Machine-learning estimates, not calculations

Crystal & System & Functional & Remark & E_C − ε(-1/-2) [eV] \\
\hline
4H-SiC & complex of substitutional Mg on the Si site and the Ag_Si substitutional defect at nearest-neighbour separation & ML-HSE06 & shallow levels aren't counted & 1.92 \\